Surrogate-model predictions

Within ML-HSE06, Al occupying one Si site and Br occupying one C site on neighbouring sites in 4H-SiC is found to have a complex binding energy, Al_Si(-1) + Br_C(+1) → Al_Si–Br_C(0) of 1.15 eV.

A W atom occupying a Hf site next to Y replacing a Hf atom in polar orthorhombic HfO2 was studied in estimated HSE06, where its binding energy at E_F = the conduction band's bottom equals -0.53 eV.

Within estimated HSE06, Cu on Al's site next to interstitial N in α-Al2O3 is found to have an association energy for Cu_Al(-1) + N_i(+2) → Cu_Al–N_i(+1) of 1.94 eV.